Surrogate-model predictions

{"formula": "4H-silicon carbide", "case": "defect pair of an oxygen-on-carbon substitution and interstitial lithium", "xc": "ML-predicted DFT-HSE06", "Eb ((O_C-Liᵢ)³⁺ formed from O_C²⁺ + Liᵢ⁺, > 0 is attractive) [eV]": -0.86}
{"formula": "quartz (silica)", "sg": "P3₂21, trigonal", "case": "defect pair of a silver-on-silicon substitution and interstitial fluorine", "xc": "ML-DFT-HSE06", "Eb ((Ag_Si-Fᵢ)⁰ formed from Ag_Si⁰ + Fᵢ⁰, > 0 is attractive) [eV]": 1.71}
{"formula": "monoclinic hafnium oxide", "case": "defect pair of a phosphorus-on-hafnium substitution and a titanium-on-hafnium substitution", "xc": "surrogate DFT-HSE06", "Eb ((P_Hf-Ti_Hf)²⁺ formed from P_Hf⁺ + Ti_Hf⁺, > 0 is attractive) [eV]": 0.48}
{"formula": "α-quartz germanium dioxide", "case": "defect pair of a magnesium-on-germanium substitution and a silicon-on-germanium substitution", "xc": "ML-predicted DFT-HSE06", "Eb (Fermi level at the host's own trapped hole's level, > 0 is attractive) [eV]": 0.47}
{"formula": "GaN (gallium nitride)", "case": "defect pair of a magnesium-on-gallium substitution and a gallium vacancy defect", "xc": "estimated DFT-HSE06", "remark": "shallow levels aren't counted", "E(2−/3−) - E_VBM [eV]": 2.14}
{"formula": "Si (silicon)", "case": "defect pair of a silver substitutional and a niobium substitutional", "xc": "surrogate DFT-HSE06", "Eb ((Ag_Si-Nb_Si)⁰ formed from Ag_Si⁻ + Nb_Si⁺, > 0 is attractive) [eV]": 1.32}
{"formula": "beta-silicon nitride", "sg": "P6₃/m, hexagonal", "case": "defect pair of an arsenic-on-silicon substitution and interstitial oxygen", "xc": "estimated DFT-HSE06", "Eb (neutral defects, > 0 is attractive) [eV]": 2.45}
{"formula": "sapphire (alumina)", "case": "defect pair of a chlorine-on-oxygen substitution and a scandium-on-aluminum substitution", "xc": "ML-estimated DFT-HSE06", "remark": "shallow levels aren't counted", "E_CBM - E(2+/+) [eV]": 7.85}
{"formula": "BN", "sg": "F-43m", "case": "S on N's site next to interstitial Cu", "xc": "surrogate DFT-HSE06", "Eb ((S_N-Cuᵢ)³⁺ formed from S_N⁺ + Cuᵢ²⁺, > 0 is attractive) [eV]": -1.65}
{"formula": "wurtzite AlN", "sg": "P63mc", "case": "La on Al's site next to N on Al's site", "xc": "surrogate DFT-HSE06", "remark": "shallow levels aren't counted", "E(3−/4−) - E_VBM [eV]": 5.3}
{"formula": "beta-gallium oxide", "case": "defect pair of a copper-on-gallium substitution and a zirconium-on-gallium substitution", "xc": "ML-estimated DFT-HSE06", "Eb ((Cu_Ga-Zr_Ga)⁻ formed from Cu_Ga²⁻ + Zr_Ga⁺, > 0 is attractive) [eV]": 1.04}
{"formula": "MgO (magnesium oxide)", "case": "defect pair of a gallium-on-magnesium substitution and a tin-on-magnesium substitution", "xc": "surrogate DFT-HSE06", "Eb (EF = Ev + Eg/2, > 0 is attractive) [eV]": -0.73}
{"formula": "rutile tin dioxide", "sg": "P4₂/mnm, tetragonal", "case": "defect pair of a carbon-on-oxygen substitution and an iron-on-tin substitution", "xc": "surrogate DFT-HSE06", "Eb (neutral defects, > 0 is attractive) [eV]": 0.98}
{"formula": "ZnO (zinc oxide)", "case": "defect pair of a carbon-on-oxygen substitution and a tin-on-zinc substitution", "xc": "surrogate DFT-HSE06", "Eb (neutral defects, > 0 is attractive) [eV]": 2.46}
{"formula": "GaAs (gallium arsenide)", "case": "defect pair of a hafnium-on-gallium substitution and an oxygen-on-arsenic substitution", "xc": "ML-estimated DFT-HSE06", "remark": "shallow levels aren't counted", "E(2+/0) - E_VBM [eV]": 0.43}
{"formula": "c-indium oxide", "case": "defect pair of a beryllium-on-indium substitution and a germanium-on-indium substitution", "xc": "ML-DFT-HSE06", "Eb ((Be_In-Ge_In)⁺ formed from Be_In⁰ + Ge_In⁺, > 0 is attractive) [eV]": 0.25}